Neural-network predictions (not first-principles results).

- amorphous Sc39Fe27Nb17Ti17 oxide: ML-r2SCAN+rVV10 (remark: a learned potential made the glass) density (d) 4.39 g cm⁻³
- amorphous Si87Ge8Al5 oxynitride with 37% N: ML-r2SCAN+rVV10 (remark: a learned potential made the glass) density (d) 2.77 g cm⁻³
- melt-quenched amorphous Si–P–Na–Ga–O (17.5 at.% Si, 12 at.% P, 1.6 at.% Na, 1.3 at.% Ga and 67.6 at.% O): ML-r2SCAN+rVV10 (remark: a learned potential made the glass) density (d) 2.41 g cm⁻³
- glassy Hf–La–O–N (23.6 at.% Hf, 15.8 at.% La, 40 at.% O and 20.6 at.% N): ML-r2SCAN+rVV10 (remark: a learned potential made the glass) density (d) 8.18 g cm⁻³
- amorphous Si56Al23Hf21 oxynitride with 28% N: ML-r2SCAN+rVV10 (remark: a learned potential made the glass) density (d) 4.32 g cm⁻³
- glassy Si–B–O–N (28.7 at.% Si, 9.1 at.% B, 44.8 at.% O and 17.4 at.% N): ML-r2SCAN+rVV10 (remark: a learned potential made the glass) density (d) 2.32 g cm⁻³
- glassy AlBP (atomic ratio Al:B:P = 51:46:3): ML-r2SCAN (remark: a learned potential made the glass) density (d) 3.42 g cm⁻³
- glassy GeSbSe (atomic ratio Ge:Sb:Se = 7:26:67): ML-r2SCAN+rVV10 (remark: a learned potential made the glass) density (d) 4.90 g cm⁻³